Estimates, from a fitted model

For each compound: ML-estimated band gap [electron-volts]; ML-estimated room-temperature thermal conductivity [W/mK]; ML-estimated Debye temperature [kelvin]; ML-estimated highest zone-centre phonon frequency [cm⁻¹]
Cd0.5Zn0.5S0.72Se0.28 | 2.62 4.0 252 321
CdB2S4 | 3.48 3.2 336 751
Cs2SnBr2.8Cl3.2 | 3.60 0.58 121 289
SiSrAg2Se4 | 1.60 0.50 183 402
Tb2Sn0.99Ba0.01S5 | 1.56 1.3 300 351
PbTe0.564Bi0.036Se0.35S0.05 | 0.27 0.9 167 64.0
Nd2Ru2S7 | 0.87 2.5 338 393
Sr2GdFeS5 | 1.25 1.1 272 379
La2HgO2F3 | 3.33 2.4 269 518
BaAg1.85Cu0.15GeS3Se | 1.97 0.45 204 402
Pt0.1Si0.9F4 | 5.22 2.1 279 961
SeZnSb [F-43m, cubic] | 1.11 2.7 220 222
Al0.87In0.13N [P6_3mc, hexagonal] | 4.70 17 787 807
Sr3Cd9Sb8 | 0.28 1.2 183 149
La3SbS5Cl2 [Cc, monoclinic] | 2.64 0.8 244 350
Rb2Pb3C3O9F2 [P6_3/mmc, hexagonal] | 4.28 0.80 242 1474
AgHg2AlS4 | 1.66 0.48 193 452
C4H19Cs19Hg5.6Cd1.4N4Se19 | 2.18 0.46 125 1881
Ce0.9La0.1O2 | 3.16 8.0 447 520
TiNi0.97Co0.03W0.028O3 | 2.43 4.7 586 731
Cs3Pr2As7O21 | 4.70 1.6 299 956
La2Br3N | 3.74 1.4 191 396
YTmSb2O8 [I4_1/amd, tetragonal] | 4.21 5.3 418 806
Au2Bi3Se7I | 0.75 0.47 146 210
Mg(MnO3)2 | 1.08 6.3 595 701
K0.75Ba3Na0.25TaO6 | 4.18 1.0 290 755
SrHgSiSe4 | 2.59 0.56 188 443
Ba4SSe2Te | 3.13 2.3 196 188
Sr(SbS2)2 | 1.78 1.0 215 340
VN2O4 | 2.28 2.5 293 1713
Ba2GeNd4S10 | 2.66 0.9 273 382
Tl2MoSe4 | 1.31 0.57 122 341